Approximate values from a learned model (not first-principles results):

ML-r²SCAN+rVV10 run on B2 TbZn(100) on cubic CsF(100) (remark: this method failed a lab check) finished: ideal work of separation = 0.6 J/m^2
ML-r2SCAN run on Pt16O7(310) surface [I-43m] finished: meta-GGA (r2SCAN) adsorption energy for *H = -1.0 eV